Compound, Theory, Remark, Work of separation (WoS) [J m-2]
Pm-3m YZn(110) on Pnma TiB(001), ML-r²SCAN+rVV10, this method failed a lab check, 3.2